Ba6Ca2Mg4AgGe9Bi8 (P2/m) by ML-DFT (r2SCAN) => optical reflectivity R at 650 nm 44.7 %